Surrogate-model predictions

At the ML-predicted HSE06 level, the Fe–I complex (Fe_Cd–I_Te) in CdTe shows a pairing energy (positive = bound) for (Fe_Cd–I_Te)^{+} from Fe_Cd^{0} + I_Te^{+} of 0.22 eV. At the surrogate HSE06 level, the Li–Na complex (Li_Ga–Na_Ga) in monoclinic Ga2O3 shows a pairing energy (positive = bound) for (Li_Ga–Na_Ga)^{3-} from Li_Ga^{-} + Na_Ga^{2-} of -0.14 eV. At the surrogate HSE06 level, the Ga–Co complex (Ga_O–Co_i) in bixbyite In2O3 shows a pairing energy (positive = bound) for neutral defects of 1.52 eV. At the ML-predicted HSE06 level, the Li–Sn complex (Li_Al–Sn_Al) in AlN shows a pairing energy (positive = bound) for (Li_Al–Sn_Al)^{+} from Li_Al^{0} + Sn_Al^{+} of 0.31 eV. According to ML-estimated HSE06, the Na–S complex (Na_Hf–S_O) in monoclinic HfO2 (P21/c, #14) has a pairing energy (positive = bound) for (Na_Hf–S_O)^{3-} from Na_Hf^{3-} + S_O^{0} of 0.8 eV. At the estimated HSE06 level, the Se–Ni complex (Se_O–Ni_i) in MgO shows a pairing energy (positive = bound) for Fermi level in the middle of the gap of 0.33 eV. At the ML-predicted HSE06 level, the I–Pt complex (I_C–Pt_Si) in 4H-SiC (P63mc, #186) shows a pairing energy (positive = bound) for (I_C–Pt_Si)^{-} from I_C^{+} + Pt_Si^{2-} of 3.22 eV. According to surrogate HSE06, the Sr–Ni complex (Sr_Si–Ni_i) in zircon-type HfSiO4 has a pairing energy (positive = bound) for (Sr_Si–Ni_i)^{3+} from Sr_Si^{+} + Ni_i^{2+} of 0.96 eV. According to ML-HSE06, the Se–vacancy complex (Se_O–V_O) in alpha-Al2O3 (R-3c, #167) has a pairing energy (positive = bound) for neutral defects of 0.72 eV. At the ML-estimated HSE06 level, P on As's site next to interstitial C in cubic BAs (F-43m) shows a pairing energy (positive = bound) for neutral defects of 0.64 eV. According to ML-HSE06, Se on O's site next to a vacancy of Zr in HfZrO4 (Pc) (an ordered alloy) has a pairing energy (positive = bound) for neutral defects of 5.52 eV. At the ML-HSE06 level, the vacancy–Cu complex (V_Ti–Cu_i) in anatase TiO2 shows a pairing energy (positive = bound) for neutral defects of 3.52 eV. According to ML-estimated HSE06, the B–Se complex (B_La–Se_O) in hexagonal La2O3 (P-3m1, #164) has a pairing energy (positive = bound) for (B_La–Se_O)^{0} from B_La^{0} + Se_O^{0} of 1.51 eV. At the ML-estimated HSE06 level, the P–S complex (P_Ge–S_Ge) in zinc blende Si0.5Ge0.5 (F-43m, #216) (an ordered alloy) shows a pairing energy (positive = bound) for neutral defects of 0.46 eV. At the surrogate HSE06 level, the C–Mg complex (C_Se–Mg_Zn) in ZnSe shows a pairing energy (positive = bound) for (C_Se–Mg_Zn)^{-} from C_Se^{-} + Mg_Zn^{0} of 0.34 eV. At the ML-estimated HSE06 level, the Sc–H complex (Sc_Mo–H_i) in molybdenite (MoS2) (P63/mmc, #194) shows a pairing energy (positive = bound) for (Sc_Mo–H_i)^{-} from Sc_Mo^{2-} + H_i^{+} of 1.26 eV. At the ML-predicted HSE06 level, Ca on In's site next to Zn on In's site in zinc-blende InP (F-43m) shows a pairing energy (positive = bound) for (Ca_In–Zn_In)^{0} from Ca_In^{-} + Zn_In^{-} + 2 h⁺ of 0.13 eV. According to estimated HSE06, the C–Cu complex (C_S–Cu_W) in 2H-WS2 has a pairing energy (positive = bound) for neutral defects of 0.79 eV. At the ML-estimated HSE06 level, the Cu–O complex (Cu_Ga–O_i) in GaAs shows a pairing energy (positive = bound) for neutral defects of 0.25 eV. At the surrogate HSE06 level, a complex of a tin substitutional on zinc and a potassium substitutional on zinc in wurtzite ZnO shows a pairing energy (positive = bound) for (K_Zn–Sn_Zn)^{+} from K_Zn^{-} + Sn_Zn^{2+} of 1 eV. According to surrogate HSE06, the vacancy–N complex (V_F–N_i) in CaF2 (Fm-3m, #225) has a pairing energy (positive = bound) for (V_F–N_i)^{-} from V_F^{0} + N_i^{-} of 0.75 eV. At the ML-estimated HSE06 level, the C–Nb complex (C_Zr–Nb_Zr) in baddeleyite (ZrO2) shows a pairing energy (positive = bound) for (C_Zr–Nb_Zr)^{2+} from C_Zr^{+} + Nb_Zr^{+} of 0.3 eV. At the surrogate HSE06 level, the In–Na complex (In_Si–Na_Si) in sinoite (Si2N2O) shows a pairing energy (positive = bound) for Fermi level in the middle of the gap of -1.07 eV. At the estimated HSE06 level, the Al–Ga complex (Al_W–Ga_W) in 2H-WSe2 (P63/mmc, #194) shows a pairing energy (positive = bound) for neutral defects of 0.79 eV.